Estimates, from a fitted model

For each compound: ML-estimated average volume per atom [Å³]; ML-estimated linear coefficient of thermal expansion [10⁻⁶/K]; ML-estimated melting point [K]; ML-estimated bulk modulus K [gigapascals]; ML-estimated thermal conductivity [W/m·K]
La4Mn8Si9: 17.54, 13.7, 1774, 100, 7.9
H6ILiO7: 9.22, 31.1, 510, 28.9, 1.18
potassium gadolinium zinc sulfide KGdZnS3: 24.5, 17.2, 1475, 36.3, 1.49
sodium iron fluoride NaFe2F7: 12.72, 15.7, 1024, 49.3, 3.38
silver indium zinc sulfide Ag0.95InZn0.05S2 (I-42d): 24.0, 5.3, 1242, 53, 1.24
BrC2I2O3Tc: 24.2, 22.2, 609, 12.1, 2.29
CeSeTe2: 28.6, 14.9, 1487, 51, 12.8
C4FeO9P: 14.67, 13.3, 707, 28.2, 3.07